A fitted model's guesses for possibly hypothetical materials (not first-principles results):

[ML-DFT (r2SCAN)] SnCu₂Ni₃ [Cmmm]: interband ε2 averaged over 800–2500 nm = 35.5
[ML-r2SCAN shifted to the HSE06 gap + SOC] BiY₂K₃S₆ [C2/m]: coefficient of direct absorption for 589 nm light = 0.0 per μm
[ML-r2SCAN+rVV10] C₄H₆O₄Mg [P2₁/c]: pressure derivative of the band gap = -44 meV/GPa
[ML-DFT (r2SCAN)] NaAs₃F₁₀ [P6₃]: ρ = 3.22 g/cc